ML-r²SCAN predicts that a cubic InZr3N(211) slab [Pm-3m, no. 221] has a surface energy per unit area of 1.74 J/m2. ML-r²SCAN predicts that an orthorhombic Ga3Au5(221) slab [Cmmm, no. 65] has a surface energy per unit area of 0.59 J/m2. ML-r2SCAN+U+rVV10 predicts that a trigonal V4HfO6(11-20) slab [P-31m, no. 162] has a surface energy per unit area of 1.82 J/m2. ML-r²SCAN gives the (114) surface of TiV2Sn5 [I4/mmm] a surface energy per unit area of 0.82 J/m2. ML-r²SCAN predicts that a rhombohedral GaSc3Th5H2N10(0001) slab [R-3m, no. 166] has a surface energy per unit area of 0.64 J/m2. ML-r2SCAN+rVV10 gives the (110) surface of LiCuInAlTe4 [I-4] a surface energy per unit area of 0.50 J/m2. ML-r²SCAN gives a monoclinic Cu5Co(112) slab [C2/m, no. 12] a surface energy per unit area of 1.64 J/m2. ML-r2SCAN+U predicts that the (100) surface of La4Sc3AlO12 [P4] has a surface energy per unit area of 1.31 J/m2. ML-GGA-PBEsol predicts that a cubic AlCu2Y3N(111) slab [Fd-3m, no. 227] has a surface energy per unit area of 1.41 J/m2. ML-r²SCAN gives the (101) surface of Pd5Pt4 [I4/mmm] a surface energy per unit area of 1.87 J/m2. ML-r²SCAN predicts that a monoclinic NbTi5N6(31-2) slab [C2/m, no. 12] has a surface energy per unit area of 1.47 J/m2. ML-r2SCAN+rVV10 gives an orthorhombic ordered AlSb0.5As0.5(110) slab [Pna2_1, no. 33] a surface energy per unit area of 0.78 J/m2.